Ni₃VP₃ (Pmmn) by ML-r²SCAN+rVV10 => bulk modulus 178 GPa
CaSc2Co2Sn6 (P1) by ML-DFT-r2SCAN => bulk modulus 67 GPa
SrScDyO6 (P-31c) by ML-r²SCAN+U => bulk modulus 93 GPa
SrPtSi3 (I4mm) by ML-DFT-r2SCAN => bulk modulus 107 GPa
ScZrN2 (P4/mmm) by ML-DFT-r2SCAN => bulk modulus 244 GPa
GaRuMoC (P6̄m2) by ML-DFT-r2SCAN => bulk modulus 233 GPa
ZnW2Ru3 (P4/mmm) by ML-DFT-r2SCAN => bulk modulus 266 GPa
Pd₂ZnY (P4/mmm) by ML-DFT-r2SCAN => bulk modulus 114 GPa
HfLa₃C₂Pt₂ (C2/m) by ML-DFT-r2SCAN => bulk modulus 96 GPa
Sr₄Li₂Si₄O₁₃ (P1̄) by ML-DFT-r2SCAN => bulk modulus 79 GPa
Ti15VO32 (P1) by ML-r²SCAN+U => bulk modulus 194 GPa
Ru₅Zr₄Ca (P4/mmm) by ML-DFT-r2SCAN => bulk modulus 150 GPa